Neural-network predictions for possibly hypothetical materials (not calculations).

Task: estimate the ML-DFT-r2SCAN result for ScTaP [P-3m1, #164].
Answer: predicted VBM–CBM gap 0.0 eV

Q: What does ML-DFT-r2SCAN give for Ti5C3O2 [R-3m]?
A: The predicted VBM–CBM gap is 0.0 eV.

Q: What does ML-r²SCAN+rVV10 give for Si20H22W2N2O8 [P-1, #2]?
A: The predicted VBM–CBM gap is 1.8 eV.

Q: What does ML-DFT-r2SCAN give for K3LiCr2O8 [P-3m1, #164]?
A: The predicted VBM–CBM gap is 3.2 eV.